Ni2PdGeO6 (R3) by ML-r²SCAN+U and HSE06 -> highest longitudinal-optic (LO) polar mode frequency 696 cm-1
Ca3MgTiWO9 (P63mc) by ML-DFT (r2SCAN) -> highest longitudinal-optic (LO) polar mode frequency 865 cm-1
LiC3O3N3H3Br (R3m) by ML-r²SCAN+rVV10 and r²SCAN -> highest longitudinal-optic (LO) polar mode frequency 3449 cm-1
Na3HfSn6F22 (C2/c) by ML-r²SCAN and r²SCAN+rVV10 -> highest longitudinal-optic (LO) polar mode frequency 585 cm-1
Mn5Bi6TeO17 (P-1) by ML-r²SCAN+U and HSE06 -> highest longitudinal-optic (LO) polar mode frequency 680 cm-1
HfCO4 (P-4m2) by ML-DFT (r2SCAN) -> highest longitudinal-optic (LO) polar mode frequency 1598 cm-1
W(AsO4)F (C2/c) by ML-r²SCAN+U and HSE06 -> highest longitudinal-optic (LO) polar mode frequency 997 cm-1
CsHg2Br5 (P21/m) by ML-r²SCAN+rVV10 and r²SCAN -> highest longitudinal-optic (LO) polar mode frequency 248 cm-1